Machine-learning estimates, not calculations

crystal, method, remark, work of separation W_sep [J/m^2]
film of tetragonal MgSiAs₂ (110) on tetragonal CuGaSe₂ (110), surrogate r2SCAN+rVV10, -, 0.6
film of tetragonal Hf₂Si (001) on cubic PmPo (100), surrogate r2SCAN+rVV10, -, 2.3
film of trigonal CaCd₂Sb₂ (0001) on rhombohedral BaTiO₃ (112̄0), surrogate r2SCAN+rVV10, -, 0.7
P63/mmc Pm(0001) on Pmmn Cu3Al(001), surrogate r2SCAN+rVV10, -, 2.9
film of A15 Nb₃Te (111) on cubic RuAl (111), surrogate r2SCAN+rVV10, -, 6.1
Fm-3m La(111) on R-3c Ga2O3(0001), surrogate r2SCAN+rVV10, this method failed a lab check: work of separation, 2.6
film of cubic LaCd (110) on L12 VRh₃ (100), surrogate r2SCAN+rVV10, -, 3.5
Ca (111) bonded to Al-terminated Ta₂AlC (0001), surrogate r2SCAN+rVV10, "this method has passed no lab check, and failed one on pairs that react", 1.9
P42/n Hf3Ge(100) on P63/mmc Hf(0001), surrogate r2SCAN+rVV10, -, 3.6
Pm-3m NdCd(100) on P4/nmm CaHCl(001), surrogate r2SCAN+rVV10, this method failed a lab check: work of separation, 0.9
film of hexagonal V₂AlC (0001) on hexagonal NbB₂ (101̄1), surrogate r2SCAN+rVV10, -, 4.5
Zr (0001) bonded to YVO₄ (100), surrogate r2SCAN+rVV10, this method failed a lab check: a work of adhesion's change between two substrates, 2.3
Ir (111) bonded to Sn-terminated CaSnO₃ (010), surrogate r2SCAN+rVV10, this method failed a lab check: a work of adhesion's change between two substrates, 2
film of cubic RuAl (100) on trigonal La₂O₂S (0001), surrogate r2SCAN+rVV10, this method failed a lab check: work of separation, 1.9
film of B2 HoRh (100) on tetragonal W₅Si₃ (110), surrogate r2SCAN+rVV10, -, 4.6
film of fcc Co (111) on monoclinic HfSe₃ (001), surrogate r2SCAN+rVV10, this method failed a lab check: work of separation, 1.5